According to ML-r²SCAN+rVV10, LaHf2Te4 in C2/m has a wavelength (dip in reflectance) of 611 nm. According to ML-r2SCAN, BaSr2ScZn5Ag in Cmce has a wavelength (dip in reflectance) of 526 nm.